LaCoNiP2 [I-4m2, tetragonal] by ML-r2SCAN meta-GGA => Drude plasma energy ħΩ_p 3.9 eV
Zr8Al2VIn4O [Cmc2_1, orthorhombic] by ML-r2SCAN meta-GGA => K_0 109 GPa
ZnZr2O2N2 [Pbcn], Zr vacancy by ML-HSE06 hybrid DFT (remark: further charges may be stable) => acceptor level (0/−) above E_v 1.2 eV
amorphous Ge42Se25Te33 by ML-r2SCAN meta-GGA (remark: a learned potential made the glass) => low-frequency dielectric constant 22
IrHf3 deposited on a-ZrO2 by ML-r2SCAN meta-GGA (remark: a learned potential made the glass) => W_sep (unrelaxed) 4.3 J m-2
TiC [Cmcm, orthorhombic] by ML-r2SCAN meta-GGA (remark: without LO-TO splitting) => highest phonon wavenumber at q = 0 (without LO–TO splitting) 727 1/cm
Mg3Mn2Zn9Pd14 [P4/mmm, tetragonal] by ML-r2SCAN meta-GGA => estimated E_gap 0.0 eV
Lu2WO6 [P212121], Re on W's site by ML-HSE06 hybrid DFT (remark: further charges may be stable) => acceptor level (0/−) above E_v 3.5 eV
Ta2NbC3 [Cmcm, orthorhombic] by ML-r2SCAN meta-GGA => resistivity ρ at 300 K 30 uOhm cm
SrCa3Bi8O16 [Pbam, orthorhombic] by ML-r²SCAN+rVV10 => CBM effective mass 0.6 m0
Ba4AmP2O12 [C2/c], O migration by the vacancy mechanism, charge: -2, path: the easiest by ML-HSE06 on a learned potential's paths => E_mig 0.5 eV
amorphous Sb63Al37 oxide by ML-r2SCAN meta-GGA (remark: a learned potential made the glass) => estimated band gap E_g including band-tail states 2.7 eV
LaRh3Si2 [Imma, orthorhombic], (101) surface plane by ML-r2SCAN meta-GGA => energy of oxygen adsorption with the regularized-restored SCAN (r²SCAN) functional -1.2 eV
KNiF3(100)/TiC(100) stack by ML-r²SCAN+rVV10 (remark: this method failed a lab check) => work of separation per unit area 1.6 J m-2
InP(110) covered by Sr2NI(11-20) by ML-r²SCAN+rVV10 with HSE06 band edges => VBO (Sr2NI relative to InP) -0.3 eV
Y(0001) on lithium niobate-type LiTaO3(11−20) by ML-r²SCAN+rVV10 with HSE06 band edges => barrier height Φ_Bn 0.7 eV